Surrogate-model predictions for known or invented materials (not first-principles results).

Crystal  Space group  Theory  Electron effective mass [m_e]
Sn4GaInK2  Amm2  ML-r2SCAN+rVV10  0.21
PaTl2NaS4  P2/m  ML-r2SCAN+rVV10  4
AgMgRbS2  Cmme  ML-r2SCAN+rVV10  0.4
B3Al2P3S3  Pmm2  ML-DFT-r2SCAN  0.4
Pr2Si2O7  Fd-3m  ML-DFT-r2SCAN  0.8
Ag3Dy2RbTe5  P-1  ML-r2SCAN+rVV10  0.5
KGeNbO5  P-1  ML-r2SCAN+rVV10  1.3
HgAg2OCl2  Cmc2_1  ML-r2SCAN+rVV10  0.4
FeMnS2  P-4m2  ML-r2SCAN+rVV10  1.4
MoNbGaO7  Pc  ML-r2SCAN+rVV10  1.6
MgGaBiH16C4N4  R3  ML-r2SCAN+rVV10  1.2
Pd3K2S4  P-1  ML-r2SCAN+rVV10  1.1
AlZnRbAs2  Cmme  ML-r2SCAN+rVV10  0.3
RbBa2Br5  I4/mcm  ML-r2SCAN+rVV10  0.6
O4SnP10  R3m  ML-DFT-r2SCAN  0.6
C3H6ClKO4  P2_1/c  ML-r2SCAN+rVV10  3